Surrogate-model predictions for possibly hypothetical materials (not calculations).

formula  symmetry  system  functional  specific surface energy [J m⁻²]
orthorhombic ZnAl2O4 (zinc aluminate)  #70  (001) slab  ML-DFT-r2SCAN  1.29
(100)-oriented triclinic K2Te3O7 surface  #2  -  ML-DFT-r2SCAN  0.20
(110)-oriented orthorhombic Cd2NiO3 surface  #36  -  ML-DFT-r2SCAN  0.92
Ca4S3  R-3m  (01-15) surface  ML-DFT-r2SCAN  0.56
(10-10)-oriented hexagonal YMgLa surface  #189  -  ML-DFT-r2SCAN  0.94
(01-12)-oriented trigonal ordered Ti0.5Zr0.5O2 surface  #152  -  ML-DFT-r2SCAN  0.75
K2CN2  C2/m  (11-1) surface  ML-r²SCAN+rVV10  0.37
(10-13)-oriented trigonal CaY2S3 surface  #164  -  ML-r²SCAN+rVV10  0.98
FeCo2Si3  P212121  (001) surface  ML-DFT-r2SCAN  2.10
(201)-oriented orthorhombic Ca2Y surface  #62  -  ML-r²SCAN+rVV10  0.71
(111)-oriented cubic MgZr3N surface  #221  -  ML-DFT-r2SCAN  1.87
(0001)-oriented rhombohedral Hf3Fe8Si surface  #160  -  ML-DFT-r2SCAN  2.30